{"formula": "Na₂HfSi₂O₇", "sg": "P1̄", "case": "Nb atom occupying a Hf lattice site", "xc": "ML-DD-RSH-CAM", "remark": "further charges may be stable", "(+1/0) level relative to the valence band maximum [eV]": 5.00}